{"formula": "ScTaO4", "sg": "I41md", "xc": "ML-r²SCAN", "bulk modulus B0 [GPa]": 214}
{"formula": "Mg4Pt3Zn2", "sg": "C2/m", "xc": "ML-r²SCAN", "Drude plasma frequency [eV]": 5.89}